1. junction between AgTa0.75Nb0.25O3 and BaTiO3, coherently strained to (001)-oriented LaScO3: an ML model of a dielectric-dependent hybrid + spin-orbit coupling (remark: this method failed a lab check) VBM of AgTa0.75Nb0.25O3 relative to BaTiO3 0.29 eV
2. junction between SrSn0.25Ti0.75O3 and KTa0.5Nb0.5O3, coherently strained to (001)-oriented SrTiO3: an ML model of a dielectric-dependent hybrid + spin-orbit coupling (remark: this method failed a lab check) VBM of SrSn0.25Ti0.75O3 relative to KTa0.5Nb0.5O3 0.11 eV
3. La0.5Bi0.5ScO3/Ba0.5Pb0.5TiO3 on KTaO3(001): an ML model of a dielectric-dependent hybrid + spin-orbit coupling (remark: this method failed a lab check) VBM of La0.5Bi0.5ScO3 relative to Ba0.5Pb0.5TiO3 0.11 eV
4. junction between β-(Bi0.375Sc0.625)2O3 and β-(Al0.125Ga0.875)2O3, coherently strained to (−201)-oriented β-Al0.5In0.25Ga1.25O3: an ML model of a dielectric-dependent hybrid + spin-orbit coupling (remark: this method failed a lab check) VBM of β-Bi0.75Sc1.25O3 relative to β-Al0.25Ga1.75O3 1.13 eV
5. β-Al0.75In0.25GaO3/β-Al0.75Ga1.25O3 on β-Ga2O3(001): an ML model of a dielectric-dependent hybrid + spin-orbit coupling (remark: this method failed a lab check) VBM of β-Al0.75In0.25GaO3 relative to β-Al0.75Ga1.25O3 0.02 eV
6. junction between BaZr0.25Ti0.75O3 and LaSc0.5Y0.5O3, coherently strained to (001)-oriented GdScO3: an ML model of a dielectric-dependent hybrid + spin-orbit coupling (remark: this method failed a lab check) VBM of BaZr0.25Ti0.75O3 relative to LaSc0.5Y0.5O3 0.01 eV
7. junction between SrZrO3 and SrHf0.5Sn0.5O3, coherently strained to (001)-oriented CaZrO3: an ML model of a dielectric-dependent hybrid + spin-orbit coupling (remark: this method failed a lab check) VBM of SrZrO3 relative to SrHf0.5Sn0.5O3 0.21 eV
8. junction between β-Al1.25In0.25Ga0.5O3 and β-(Al0.375Ga0.625)2O3, coherently strained to (−201)-oriented β-Al0.5Ga1.5O3: an ML model of a dielectric-dependent hybrid + spin-orbit coupling (remark: this method failed a lab check) VBM of β-Al1.25In0.25Ga0.5O3 relative to β-Al0.75Ga1.25O3 0.05 eV
9. junction between CaZrO3 and LaAl0.25Sc0.75O3, coherently strained to (001)-oriented CaSnO3: an ML model of a dielectric-dependent hybrid + spin-orbit coupling (remark: this method failed a lab check) VBM of CaZrO3 relative to LaAl0.25Sc0.75O3 -0.56 eV
10. junction between KNb0.25Sb0.75O3 and SrHfO3, coherently strained to (001)-oriented BaSn0.5Ti0.5O3: an ML model of a dielectric-dependent hybrid + spin-orbit coupling (remark: this method failed a lab check) VBM of KNb0.25Sb0.75O3 relative to SrHfO3 0.00 eV
11. PbZr0.5Ge0.5O3/Ba0.5Sr0.5TiO3 on NdGaO3(001): an ML model of a dielectric-dependent hybrid + spin-orbit coupling (remark: this method failed a lab check) VBM of PbZr0.5Ge0.5O3 relative to Ba0.5Sr0.5TiO3 0.64 eV
12. β-Lu2O3/β-Al1.5In0.5O3 on β-Al0.5In0.25Ga1.25O3(001): an ML model of a dielectric-dependent hybrid + spin-orbit coupling (remark: this method failed a lab check) VBM of β-Lu2O3 relative to β-Al1.5In0.5O3 0.86 eV
13. junction between NaSbO3 and BiAl0.75Ga0.25O3, coherently strained to (001)-oriented SrTiO3: an ML model of a dielectric-dependent hybrid + spin-orbit coupling (remark: this method failed a lab check) VBM of NaSbO3 relative to BiAl0.75Ga0.25O3 -1.52 eV
14. junction between AgNbO3 and K0.5Na0.5NbO3, coherently strained to (001)-oriented BaSnO3: an ML model of a dielectric-dependent hybrid + spin-orbit coupling (remark: this method failed a lab check) VBM of AgNbO3 relative to K0.5Na0.5NbO3 0.40 eV
15. junction between LaAl0.75Sc0.25O3 and YInO3, coherently strained to (001)-oriented SrTiO3: an ML model of a dielectric-dependent hybrid + spin-orbit coupling (remark: this method failed a lab check) VBM of LaAl0.75Sc0.25O3 relative to YInO3 -0.19 eV
16. junction between NaTa0.5Sb0.5O3 and NaSbO3, coherently strained to (001)-oriented SrHf0.5Ge0.5O3: an ML model of a dielectric-dependent hybrid + spin-orbit coupling (remark: this method failed a lab check) VBM of NaTa0.5Sb0.5O3 relative to NaSbO3 0.10 eV
17. junction between Sr0.5Pb0.5Ti0.25Ge0.75O3 and LaGaO3, coherently strained to (001)-oriented SrHf0.25Ti0.75O3: an ML model of a dielectric-dependent hybrid + spin-orbit coupling (remark: this method failed a lab check) VBM of Sr0.5Pb0.5Ti0.25Ge0.75O3 relative to LaGaO3 0.84 eV
18. junction between β-(In0.25Ga0.75)2O3 and β-Al0.25In0.25Ga1.5O3, coherently strained to (−201)-oriented β-Al0.25Ga1.75O3: an ML model of a dielectric-dependent hybrid + spin-orbit coupling (remark: this method failed a lab check) VBM of β-In0.5Ga1.5O3 relative to β-Al0.25In0.25Ga1.5O3 0.20 eV
19. junction between K0.5Ag0.5SbO3 and SrTiO3, coherently strained to (001)-oriented GdScO3: an ML model of a dielectric-dependent hybrid + spin-orbit coupling (remark: this method failed a lab check) VBM of K0.5Ag0.5SbO3 relative to SrTiO3 0.12 eV
20. β-Al1.25In0.25Ga0.5O3/β-In0.75Ga1.25O3 on β-Ga2O3(001): an ML model of a dielectric-dependent hybrid + spin-orbit coupling (remark: this method failed a lab check) VBM of β-Al1.25In0.25Ga0.5O3 relative to β-In0.75Ga1.25O3 -0.51 eV
21. junction between Na0.5Ag0.5NbO3 and KTa0.75Nb0.25O3, coherently strained to (001)-oriented KNbO3: an ML model of a dielectric-dependent hybrid + spin-orbit coupling (remark: this method failed a lab check) VBM of Na0.5Ag0.5NbO3 relative to KTa0.75Nb0.25O3 0.64 eV
22. junction between β-(Al0.625Ga0.375)2O3 and β-(Al0.75Ga0.25)2O3, coherently strained to (001)-oriented β-Ga2O3: an ML model of a dielectric-dependent hybrid + spin-orbit coupling (remark: this method failed a lab check) VBM of β-Al1.25Ga0.75O3 relative to β-Al1.5Ga0.5O3 0.09 eV
23. junction between K0.5Na0.5TaO3 and Ba0.5Ca0.5TiO3, coherently strained to (001)-oriented BaSnO3: an ML model of a dielectric-dependent hybrid + spin-orbit coupling (remark: this method failed a lab check) VBM of K0.5Na0.5TaO3 relative to Ba0.5Ca0.5TiO3 -0.20 eV
24. junction between NaTa0.25Sb0.75O3 and KNb0.75Sb0.25O3, coherently strained to (001)-oriented NdScO3: an ML model of a dielectric-dependent hybrid + spin-orbit coupling (remark: this method failed a lab check) VBM of NaTa0.25Sb0.75O3 relative to KNb0.75Sb0.25O3 -0.27 eV
25. KNbO3/SrZr0.75Hf0.25O3 on BaTiO3(001): an ML model of a dielectric-dependent hybrid + spin-orbit coupling (remark: this method failed a lab check) VBM of KNbO3 relative to SrZr0.75Hf0.25O3 0.49 eV
26. junction between BaTiO3 and LaScO3, coherently strained to (001)-oriented CaZr0.5Ge0.5O3: an ML model of a dielectric-dependent hybrid + spin-orbit coupling (remark: this method failed a lab check) VBM of BaTiO3 relative to LaScO3 0.15 eV
27. junction between β-Al0.75In0.25GaO3 and β-Al1.25In0.5Ga0.25O3, coherently strained to (001)-oriented β-Ga2O3: an ML model of a dielectric-dependent hybrid + spin-orbit coupling (remark: this method failed a lab check) VBM of β-Al0.75In0.25GaO3 relative to β-Al1.25In0.5Ga0.25O3 0.07 eV
28. junction between SrZrO3 and Ba0.5Pb0.5Hf0.75Ti0.25O3, coherently strained to (001)-oriented NaNbO3: an ML model of a dielectric-dependent hybrid + spin-orbit coupling (remark: this method failed a lab check) VBM of SrZrO3 relative to Ba0.5Pb0.5Hf0.75Ti0.25O3 -1.11 eV
29. junction between NaTaO3 and PbTi0.25Sn0.75O3, coherently strained to (001)-oriented Sr0.5Pb0.5TiO3: an ML model of a dielectric-dependent hybrid + spin-orbit coupling (remark: this method failed a lab check) VBM of NaTaO3 relative to PbTi0.25Sn0.75O3 -0.94 eV
30. junction between β-(In0.25Ga0.75)2O3 and β-Al1.25In0.25Ga0.5O3, coherently strained to (−201)-oriented β-AlGaO3: an ML model of a dielectric-dependent hybrid + spin-orbit coupling (remark: this method failed a lab check) VBM of β-In0.5Ga1.5O3 relative to β-Al1.25In0.25Ga0.5O3 0.49 eV
31. junction between β-Al0.25In0.25Ga1.5O3 and β-AlIn0.25Ga0.75O3, coherently strained to (−201)-oriented β-Al0.5Ga1.5O3: an ML model of a dielectric-dependent hybrid + spin-orbit coupling (remark: this method failed a lab check) VBM of β-Al0.25In0.25Ga1.5O3 relative to β-AlIn0.25Ga0.75O3 0.18 eV
32. junction between BaTiO3 and Ba0.5Ca0.5TiO3, coherently strained to (001)-oriented SrTiO3: an ML model of a dielectric-dependent hybrid + spin-orbit coupling (remark: this method failed a lab check) VBM of BaTiO3 relative to Ba0.5Ca0.5TiO3 0.16 eV